Surrogate-model predictions for real and hypothetical materials

monolayer TiS3 on PtTe; ML-r2SCAN+rVV10; unrelaxed work of separation 0.34 J/m²
ML PtSe2 on a PtTe electrode; ML-r2SCAN+rVV10; unrelaxed work of separation 0.35 J/m²
ML ZrS3 on an Au (110) electrode; ML-r2SCAN+rVV10; unrelaxed work of separation 0.71 J/m²
ML WSSe (S side down) on a Fe (110) electrode; ML-r2SCAN+rVV10; unrelaxed work of separation 1.40 J/m²
ML ZrSe2 on a Zn (0001) electrode; ML-r2SCAN+rVV10; unrelaxed work of separation 0.56 J/m²
monolayer InSe on NbN(100); ML-r2SCAN+rVV10; unrelaxed work of separation 1.52 J/m²
ML WSi2N4 on a W (110) electrode; ML-r2SCAN+rVV10; unrelaxed work of separation 0.42 J/m²
ML SnO on a graphite electrode; ML-r2SCAN+rVV10; unrelaxed work of separation 0.22 J/m²
monolayer ZrSe3 on Ga(010); ML-r2SCAN+rVV10; unrelaxed work of separation 1.26 J/m²
ML WSi2N4 on a PdTe2 electrode; ML-r2SCAN+rVV10; unrelaxed work of separation 0.27 J/m²
monolayer PdSe2 on ZrC(100); ML-r2SCAN+rVV10; unrelaxed work of separation 1.30 J/m²
monolayer GaSe on NiSi2(110); ML-r2SCAN+rVV10; unrelaxed work of separation 0.33 J/m²
monolayer MoSe2 on PdBi2; ML-r2SCAN+rVV10; unrelaxed work of separation 0.36 J/m²
monolayer MoTe2 on NbS2; ML-r2SCAN+rVV10; unrelaxed work of separation 0.37 J/m²
ML InSe on a ZrSiS electrode; ML-r2SCAN+rVV10; unrelaxed work of separation 0.30 J/m²
ML BiOCl on a ZrTe2 electrode; ML-r2SCAN+rVV10; unrelaxed work of separation 0.21 J/m²